Task: estimate the ML-DFT (PBEsol) result for HfNiPtAu5 in C2/m, monoclinic.
Answer: bulk elastic modulus 187 GPa

Q: What does ML-r²SCAN and HSE06 give for Ca3HgO4 in R-3?
A: The εs is 14.8.

Q: What does ML-HSE06 hybrid DFT give for La2SiMnSe6 in R-3, rhombohedral?
A: The optical dielectric constant is 7.94.

Q: What does ML-r²SCAN+rVV10 give for amorphous Si86K8Nb6 oxide (remark: a learned potential made the glass)?
A: The ΔEf is -2.96 eV/atom.